Surrogate-model predictions

[ML-r2SCAN+rVV10] Pm-3m FeNi₃(100) covered by Fm-3m Ag(111): work of separation per unit area = 3.07 J m-2
[ML-r2SCAN+rVV10] P4/mmm MnPt(110) covered by Fd-3m PrMg₂(111): work of separation per unit area = 2.93 J m-2
[ML-r2SCAN+rVV10] P4₂/nmc ZrO₂(001) covered by Cmmm Nb₅B₆(010) (remark: this method failed a lab check: work of separation): work of separation per unit area = 2.59 J m-2
[ML-r2SCAN+rVV10] Ni(001) bonded to SrVO₃(110) (remark: this method has passed no lab check, and failed one on pairs that react): interface separation energy = 1.81 J m-2